Estimates, from a fitted model

Table. ML-estimated Debye temperature [K].
Mn2GeC is 460
ZrAuPd4 intermetallic is 280
Hf0.62Ta0.38 intermetallic is 150
iron silicide (Fe7Si3) is 560
cubic strontium iron rhenium oxide (Sr2FeReO6) [Fm-3m, cubic] is 400
Mn1.52Nb1.48 intermetallic is 430
Sm4SnIr intermetallic is 200
Hf3Ni4Si6 is 450
NdVB4 is 770
Ag2CdSi0.85Ge0.15O4 is 240
tetragonal AsPd3Te4 [I-42m, tetragonal] is 190
SnZn3 intermetallic is 220
Ba0.48Sr0.52LaNiO4 is 370
scandium cobalt arsenide (ScCoAs) is 380
Ba2NiO2Cd2S2 is 240
Na0.3NbS1.9O0.1 is 290